Estimated by a model fitted to DFT

Ta-terminated Ta<sub>2</sub>AlC(0001) (211 MAX structure)–Pb(001) interface
functional: ML-estimated r²SCAN+rVV10
remark: this method has passed no lab check, and failed one on pairs that react
work of separation: 2.55 J/m²

Ti<sub>2</sub>N(101) (anti-rutile structure)–Pd(001) interface
functional: ML-estimated r²SCAN+rVV10
remark: this method has passed no lab check, and failed one on pairs that react
work of separation: 4.05 J/m²

C15 YPt<sub>2</sub>(100)/pyrite-type RuSe<sub>2</sub>(100)
functional: ML-estimated r²SCAN+rVV10
remark: this method failed a lab check: work of separation
work of separation: 2.02 J/m²

zinc-blende ZnTe(110)/cubic BaZrO<sub>3</sub>(100)
functional: ML-estimated r²SCAN+rVV10
work of separation: 0.54 J/m²